Source of all values: a machine-learned model estimating the named method's output, not calculations or measurements. Some random noise has been added.

The table lists the ML-HSE06 complex binding energy (> 0 is attractive) for neutral defects for the (Li_i–Ta_Sr) defect complex in antiferrodistortive TiSrO3 as 1.5 eV.
The ML-HSE06 number for the pairing energy for neutral pair from neutral constituents (> 0 is attractive) of a pair made of selenium on the oxygen site and chromium on the germanium site in rutile GeO₂ (P4₂/mnm, #136) is 0.7 eV.
ML-HSE06 predicts the binding energy (positive if they attract) (between neutral defects) for Ga at the La position next to Y at the La position (Ga$_{La}$–Y$_{La}$) in rhombohedral LaAlO$_{3}$ to be 0.8 eV.
The binding energy (positive if they attract) (between neutral defects) that ML-HSE06 assigns to a vacancy of In next to Si on Zn's site in InGaZnO4 (P2/m, an ordered alloy) is about 4.4 eV.
Next is C on O's site next to Sb on Zn's site in wurtzite ZnO (P63mc), where ML-HSE06 puts the E_bind (neutral defects, isolated defects minus complex) at 3.6 eV.
The ML-HSE06 pairing energy (neutral defects, positive means attraction) for the vacancy–Sc complex (v_Al–Sc_i) in aluminium arsenide (AlAs) is 5.2 eV.
For reference, the ML-HSE06 binding energy of the complex (energy cost of separating the pair) for neutral defects for Na on Zr's site next to Sr on Zr's site in monoclinic ZrO2 (P21/c) is 0.08 eV.
